Estimated by a model fitted to DFT

formula & method & remark & work of separation [J/m²] \\
\hline
Pm-3n V3Si(100) on Pm-3m CoAl(110) & ML-estimated r2SCAN+rVV10 & - & 4.1 \\
orthorhombic YGe₃(010) grown on orthorhombic Sc₂Te₃(001) & ML-estimated r2SCAN+rVV10 & this method failed a lab check: work of separation & 1.15 \\
tetragonal MnPd(001) grown on cubic ZnCr₂O₄(100) & ML-estimated r2SCAN+rVV10 & this method failed a lab check: work of separation & 2.77 \\
Pt(111) coating on Na₂O(110) & ML-estimated r2SCAN+rVV10 & this method failed a lab check: a work of adhesion's change between two substrates & 1.3 \\
cubic Mo₃Si(100) grown on cubic Ca₃PN(100) & ML-estimated r2SCAN+rVV10 & this method failed a lab check: work of separation & 2.58 \\
cubic Sr₃SnO(100) grown on cubic FeNi₃(110) & ML-estimated r2SCAN+rVV10 & - & 2.28 \\
rhombohedral RbSmS₂(112̄0) grown on orthorhombic As₂SO₆(001) & ML-estimated r2SCAN+rVV10 & - & 0.58 \\
I4/mmm NbGa3(001) on Fd-3m HfMo2(111) & ML-estimated r2SCAN+rVV10 & - & 4.63 \\
cubic NaCl(110) grown on cubic Cu₃VS₄(110) & ML-estimated r2SCAN+rVV10 & - & 0.68 \\
hexagonal PdTe(0001) grown on cubic Pd(100) & ML-estimated r2SCAN+rVV10 & - & 2.63 \\
cubic Nb₃Sn(110) grown on cubic PrMg(100) & ML-estimated r2SCAN+rVV10 & - & 2.83 \\
cubic Au(111) grown on rhombohedral CaPdF₆(101̄1) & ML-estimated r2SCAN+rVV10 & this method failed a lab check: work of separation & 0.96 \\
cubic BaZrO₃(100) grown on tetragonal BaZrN₂(001) & ML-estimated r2SCAN+rVV10 & - & 2.76 \\
Au(001) coating on tetragonal zirconia-structured HfO₂(001) & ML-estimated r2SCAN+rVV10 & this method failed a lab check: a work of adhesion's change between two substrates & 0.66 \\
cubic ThTe(100) grown on cubic V₃Sn(100) & ML-estimated r2SCAN+rVV10 & - & 3.31 \\
tetragonal Zr₂Si(101) grown on cubic HoHg(110) & ML-estimated r2SCAN+rVV10 & - & 2.55 \\
hexagonal Hf(101̄0) grown on cubic CsAu(110) & ML-estimated r2SCAN+rVV10 & this method failed a lab check: work of separation & 1.56 \\
tetragonal Gd₂BiO₂(001) grown on tetragonal In(001) & ML-estimated r2SCAN+rVV10 & - & 1.61 \\
K(110) coating on NbB(010) & ML-estimated r2SCAN+rVV10 & this method has passed no lab check, and failed one on pairs that react & 0.74 \\
Pnma Ir2Si(010) on Fm-3m Ir(110) & ML-estimated r2SCAN+rVV10 & - & 5.13 \\
hexagonal Re(101̄0) grown on tetragonal ThCl₄(101) & ML-estimated r2SCAN+rVV10 & this method failed a lab check: work of separation & 0.71 \\
P3121 IrGe4(0001) on Pnma IrSi(010) & ML-estimated r2SCAN+rVV10 & - & 2.94 \\
cubic HfN(100) grown on rhombohedral BaSnF₆(101̄0) & ML-estimated r2SCAN+rVV10 & this method failed a lab check: work of separation & 2.26 \\
P61 In2Se3(10-10) on I-42d AgInS2(110) & ML-estimated r2SCAN+rVV10 & - & 0.45 \\